Machine-learning estimates, not calculations

| Compound | Theory | Remark | Result |
|---|---|---|---|
| I41/amd Sn(110) on Fddd Sc2S3(001) | surrogate r2SCAN+rVV10 | this method failed a lab check: work of separation | work of separation (WoS) 0.65 J/m^2 |
| fcc Ac (110)/loellingite FeAs2 (010) stack | surrogate r2SCAN+rVV10 | this method failed a lab check: work of separation | work of separation (WoS) 2.09 J/m^2 |
| MAX-phase Zr2InN (0001)/B2 TiRe (100) stack | surrogate r2SCAN+rVV10 | - | work of separation (WoS) 4.92 J/m^2 |
| Hf(0001) on KCl(110) (rock salt structure) | surrogate r2SCAN+rVV10 | this method failed a lab check: a work of adhesion's change between two substrates | interfacial cleavage energy 0.72 J/m^2 |
| pyrite-type PdAs2 (110)/pyrite-type PtAs2 (110) stack | surrogate r2SCAN+rVV10 | this method failed a lab check: work of separation | work of separation (WoS) 3.1 J/m^2 |
| cubic ZrN (100)/cubic CsCl (100) stack | surrogate r2SCAN+rVV10 | this method failed a lab check: work of separation | work of separation (WoS) 0.5 J/m^2 |
| rhombohedral PtTe (0001)/hexagonal AlB2 (0001) stack | surrogate r2SCAN+rVV10 | - | work of separation (WoS) 0.82 J/m^2 |
| rhombohedral GaF3 (01-12)/orthorhombic TlI (010) stack | surrogate r2SCAN+rVV10 | - | work of separation (WoS) 0.37 J/m^2 |
| tetragonal TaAs (001)/trigonal BaMg2Bi2 (10-11) stack | surrogate r2SCAN+rVV10 | this method failed a lab check: work of separation | work of separation (WoS) 1.63 J/m^2 |
| cubic VH2 (111)/orthorhombic BaPdS2 (010) stack | surrogate r2SCAN+rVV10 | this method failed a lab check: work of separation | work of separation (WoS) 0.57 J/m^2 |
| CaCu5-type ThIr5 (10-10)/tetragonal MgSiAs2 (110) stack | surrogate r2SCAN+rVV10 | this method failed a lab check: work of separation | work of separation (WoS) 3.22 J/m^2 |
| tetragonal CoPt (101)/monoclinic Pt5Se4 (001) stack | surrogate r2SCAN+rVV10 | - | work of separation (WoS) 1.96 J/m^2 |
| monoclinic CuAl (001)/rhombohedral Cs2O (10-14) stack | surrogate r2SCAN+rVV10 | this method failed a lab check: work of separation | work of separation (WoS) 0.94 J/m^2 |
| orthorhombic FeAl6 (111)/monoclinic TiO (001) stack | surrogate r2SCAN+rVV10 | - | work of separation (WoS) 2.18 J/m^2 |
| orthorhombic Hf3AlN (010)/tetragonal ScVO4 (101) stack | surrogate r2SCAN+rVV10 | this method failed a lab check: work of separation | work of separation (WoS) 3.18 J/m^2 |
| C49-type TiSi2 (010) covered by Pb (001) | surrogate r2SCAN+rVV10 | this method has passed no lab check, and failed one on pairs that react | interfacial cleavage energy 1.3 J/m^2 |